Estimates, from a fitted model

# ML-estimated lattice parameter [Å]; ML-estimated Youngs modulus [GPa]
Sn0.51In0.49Bi2Te4 (R-3m) 4.40, 46.1
SnAlCe (I41md) 4.48, 108
ordered Al0.75Ga0.25Sb (I-42m) 6.13, 76
Cd0.84Zn0.16O (Fm-3m) 5.57, 135
CdHI (P4/nmm) 4.40, 18.6
Pt2.599Ir0.012Fe0.4Ni0.962Cu0.027 (P4/mmm) 3.79, 228
V0.16Nb1.84SC (P63/mmc) 3.31, 263
Tl4SiC4 (P63mc) 6.23, 63
LaCo4As12 (Im-3) 8.5, 201
SmSc3B4O12 (R32) 9.1, 161
Pt3Ni (P63/mmc) 3.64, 224
Sr4OBr0.3Cl5.7 (P63mc) 9.5, 45.2
TlBaLiO3 (P-6) 6.26, 90
Se4Sn2N (Fd-3m) 11.6, 49.7
La4Si2Se3O7 (I41/amd) 9.2, 121
Ga3Pb3SbGe2O14 (P321) 8.3, 95